the Al0.125Ga0.875As0.5625P0.4375/Si0.5625Ge0.3125Sn0.125 interface (substrate: Si(001)) was studied in ML-HSE06 + spin-orbit coupling (remark: this method failed a lab check), where its valence band offset (Al0.125Ga0.875As0.5625P0.4375 relative to Si0.5625Ge0.3125Sn0.125) equals -0.60 eV. Within ML-HSE06 + spin-orbit coupling, the GaSb/In0.9375Al0.0625As0.5P0.5 interface (substrate: InP(001)) (remark: this method failed a lab check) is found to have a valence band offset (GaSb relative to In0.9375Al0.0625As0.5P0.5) of 1.02 eV. Within ML-HSE06 + spin-orbit coupling, In0.1875Al0.8125As0.625P0.375/In0.125Al0.875As on GaAs(110) (remark: this method failed a lab check) is found to have a valence band offset (In0.1875Al0.8125As0.625P0.375 relative to In0.125Al0.875As) of -0.17 eV. Within ML-HSE06 + spin-orbit coupling, ZnSe0.25Te0.75/Al0.6875Ga0.3125As0.8125Sb0.1875 on GaAs(001) (remark: this method failed a lab check) is found to have a valence band offset (ZnSe0.25Te0.75 relative to Al0.6875Ga0.3125As0.8125Sb0.1875) of 0.09 eV.